Estimates for ideal, clean interfaces

orthorhombic Ti3B4(001)/trigonal BaZnO2(10-10) interface by ML-r²SCAN+rVV10 (remark: this method failed a lab check: work of separation) => work of separation 2.73 J/m²
Al(001)–AlF3(10−10) interface by ML-r²SCAN+rVV10 (remark: this method failed a lab check: a work of adhesion's change between two substrates) => work of separation 0.27 J/m²
Pnma BaCl2(100) on Ibam Ba2ZnAs2(010) by ML-r²SCAN+rVV10 => work of separation 0.44 J/m²
hexagonal MoTe2(0001)/tetragonal PtS(100) interface by ML-r²SCAN+rVV10 => work of separation 0.9 J/m²